Estimates, from a fitted model

Columns: ML-estimated band gap [eV]; ML-estimated temperature of fusion [kelvins]; ML-estimated Debye temperature Θ_D [K]
Rb2AgAuBr4.19I1.81 (Fm-3m, No. 225): 1.4, 710, 114
Bi3SnLiSe6: 0.52, 980, 179
PbTi0.52Sn0.48O3 (P4mm, No. 99): 3.2, 1500, 311
Al1.11Ga1.89Si0.0003As3: 1.9, 1500, 351
Li2Cd3Te4O12: 4.0, 1000, 248
Nb4Ca3Cu2O15: 2.6, 1800, 448
SrCo4P4O18: 2.0, 1300, 495
ReSO: 1.3, 1800, 421
Na3AsSe4: 2.1, 820, 180
Fe0.75Co0.25AsS: 0.14, 1400, 529
K2SiAu2S4 (P-1, No. 2): 3.0, 980, 155
BaRu2O4: 0.32, 1600, 338
RbAsZr2S6: 2.0, 1200, 230
Nb2S4O13: 3.4, 690, 286
Bi2SrS4 (Fddd, No. 70): 1.2, 1200, 206
Au2CuK3Cl11: 1.8, 550, 141
CaRbSb3O9: 3.9, 1600, 398
TlSbSe3: 1.1, 710, 143
Fe2Se3O8: 2.7, 890, 275
Na0.28K0.72AsSe2: 1.9, 690, 167
PdNa4P2O8: 2.5, 1100, 400
CoYSe3: 0.50, 1300, 254
Cs1.94K0.06Zn3Te4: 2.6, 1200, 151
AgScSb2Se6: 0.9, 1000, 182